ML estimates for possibly hypothetical materials (not calculations):

Within ML-r2SCAN meta-GGA, nickel tin antimonide (Ni5Sn2Sb) [I4/mcm] is found to have a spin polarisation at the Fermi level of 1 %.
barium tetrafluoroborate [Pnn2] was studied in ML-r²SCAN shifted to the HSE06 gap, where its long-wavelength birefringence equals 0.003.
Within ML-r²SCAN+rVV10, intermetallic Sc3ZrBi4 [Cmmm] is found to have a ρ × λ (best axis) of 24 ×10⁻¹⁶ Ω m².
Within ML-r2SCAN meta-GGA, NbCu4 [I4/m] is found to have an ε2 at 633 nm of 26.
Cs6K2NaY3H18 [C2/c] was studied in ML-r²SCAN + spin-orbit coupling, where its spin splitting ΔCB equals 0 meV.
Within ML-r2SCAN meta-GGA, Er2Ru3Si5 [Ibam] is found to have a DOS at the Fermi level of 0.14 per eV per atom.
intermetallic Ca3RhGa3 [P-6c2] was studied in ML-r2SCAN meta-GGA, where its optical reflectivity R at 450 nm equals 52 %.
barium iron hafnium oxide (Ba3Fe2Hf4O14) [C2] was studied in ML-r²SCAN+U and HSE06, where its maximum e31,f equals 0.9 C m⁻².